Approximate values: calculated results with some random noise added.

If you need the segregation energy (from the interior of Si0.75Ge0.25) for antimony occupying germanium or silicon sites at the interface of silicon grown on (001)-oriented Si₀.₇₅Ge₀.₂₅ (1.66×10¹⁴ per cm²) (remark: the alloy is an ordered stand-in), approximate DFT (r2SCAN) gives about -0.06 eV.
This section concerns Al incorporated on the Zr sublattice neighboring C incorporated on the O sublattice in HfZrO₄ (hafnium zirconate) (Pc, an ordered alloy), whose lowest energy found relative to the nearest pair (charge -3, 4.21 Å apart) in approximate DFT (r2SCAN) is about -0.28 eV.
Evaluating the segregation energy from the bulk for Sb substituting for Si in plane 4 (site 1, 4 Si neighbors) at the a-Ti₀.₅₀Si₀.₅₀/Si interface, sample 14 with approximate r²SCAN (VASP, relaxed, spin orbit: False) gives about -0.1 eV.
Estimated lowest energy found relative to the nearest pair (charge +1, 4.71 Å apart) for a substitutional P dopant neighboring a substitutional Sn dopant in germanium-I (approximate DFT (r2SCAN)): about 0.21 eV.
For a system consisting of Sc incorporated on the Hf sublattice neighboring Ti incorporated on the Hf sublattice in HfZrO₄ (hafnium zirconate) (Pc, an ordered alloy) (remark: the host may rearrange around Sc_Hf–Ti_Hf(+1)), the approximate DFT (r2SCAN) binding energy (positive if they attract) (Sc_Hf(0) + Ti_Hf(+1) → Sc_Hf–Ti_Hf(+1)) is 0.33 eV.
The table lists the approximate r²SCAN+rVV10 with HSE06 band edges conduction offset (film less substrate) for the tetragonal LaCuOS(001)/orthorhombic Au₂O₃(110) heterointerface as 1.2 eV.
With the approximate hybrid DFT (HSE06) functional, the binding energy (positive if they attract) (P_Si(+1) + v_C(-2) → P_Si–v_C(-1)) for P incorporated on the Si sublattice neighboring a C vacancy defect in 4H-carborundum works out to about 2.00 eV.
For reference, the approximate DFT (r2SCAN) migration barrier (within the (0 0 1) plane) for migration of the B interstitial in wurtzite aluminium nitride (+3 charge state) is about 1.10 eV.
Estimated solute-vacancy binding energy (positive if they attract) for vacancy-mediated Re diffusion on the Al sublattice in fcc aluminium (remark: The lowest form has the vacancy as far from the guest as the definition allows, so they may repel, and be kept together only by the definition) (approximate DFT (r2SCAN)): about 0.1 eV.
Modelling the B-on-Ge defect in atomic layer 2 (site 2, next to 2 Ge and 2 Si atoms) of the Si₀.₅Ge₀.₅/amorphous Ti₀.₆₂(Si,Ge)0.38 junction, sample 1 with approximate r²SCAN (VASP, unrelaxed, k points: 4), one finds that the segregation energy from the bulk is about -0.25 eV.
Approximate r²SCAN+rVV10 with HSE06 band edges conduction offset (film less substrate) for the cubic AlAs(110)/ferroelectric orthorhombic HfO₂(110) heterointerface: about -1.02 eV.
Approximate hybrid DFT (HSE06) | a substitutional In dopant neighboring a substitutional Sn dopant in diamond-cubic germanium (Fd3̄m) | binding energy (positive if they attract) (Fermi level at the valence band's top) | about 0.3 eV
Approximate hybrid DFT (HSE06) | interfacial Li_i in Si₀.₅Ge₀.₅/Si(001) (1.69×10¹⁴ per cm²) (remark: the alloy is an ordered stand-in) | segregation energy (from the interior of Si) | about 0.0 eV
What does approximate DFT (r2SCAN) give for the migration barrier (in all three dimensions) of migration of the Mn interstitial in zinc blende boron monoarsenide (neutral, unpaired electrons: 3)? about 1.5 eV.
